Machine-learning estimates for real and hypothetical materials:

Cu2MgCrO6 (space group P-1); ML-r2SCAN+U shifted to the HSE06 gap; birefringence at long wavelengths: 0.38
Zn$_{2}$BaRb$_{2}$S$_{4}$ (space group #12); ML-r2SCAN+rVV10 shifted to the HSE06 gap; birefringence at long wavelengths: 0.064
N$_{4}$H$_{4}$ (space group #53); ML-r2SCAN+rVV10 shifted to the HSE06 gap; birefringence at long wavelengths: 0.33
Si$_{3}$TeAs$_{3}$S$_{2}$ (space group #61); ML-r2SCAN shifted to the HSE06 gap; birefringence at long wavelengths: 0.210
MgTa$_{2}$V$_{3}$P$_{6}$O$_{24}$ (space group #1); ML-r2SCAN+U shifted to the HSE06 gap; birefringence at long wavelengths: 0.140
K3Sm(InO3)2 (space group Pnma); ML-r2SCAN shifted to the HSE06 gap; birefringence at long wavelengths: 0.043
Rb3SrInC2O8 (space group P21/m); ML-r2SCAN shifted to the HSE06 gap; birefringence at long wavelengths: 0.056
Rb$_{2}$TeSe$_{3}$ (space group #14); ML-r2SCAN+rVV10 shifted to the HSE06 gap; birefringence at long wavelengths: 0.235
lutetium metaphosphate (LuP3O9) (space group P3); ML-r2SCAN shifted to the HSE06 gap; birefringence at long wavelengths: 0.0129
La$_{2}$Na$_{2}$SeS$_{3}$ (space group #166); ML-r2SCAN+rVV10 shifted to the HSE06 gap; birefringence at long wavelengths: 0.110
AlCdCsF$_{6}$ (space group #4); ML-r2SCAN shifted to the HSE06 gap; birefringence at long wavelengths: 0.0080
CeCaLi$_{2}$F$_{8}$ (space group #82); ML-r2SCAN shifted to the HSE06 gap; birefringence at long wavelengths: 0.0264